Machine-learning estimates, not calculations

surrogate r2SCAN+rVV10 gives a BiCuS<sub>2</sub>(001)/Ag<sub>2</sub>ZnSiS<sub>4</sub>(010) stack a work of separation of 0.73 J/m^2.